Learned estimates of DFT results for possibly hypothetical materials (not first-principles results):

[ML-DFT (r2SCAN)] CrRh5Cu4 (space group P4/mmm, tetragonal): bulk elastic modulus = 209 GPa
[ML-DFT (r2SCAN)] Sr8As2Ag (space group C2/m, monoclinic): bulk elastic modulus = 18.0 GPa
[ML-DFT (r2SCAN)] a-ZrO2–NiZr interface (remark: a learned potential made the glass): work of separation W_sep without relaxation = 3.64 J/m2
[ML-r²SCAN+rVV10] LaAsO4(10-2) (space group P21/c, monoclinic): γ_surf = 0.81 J/m2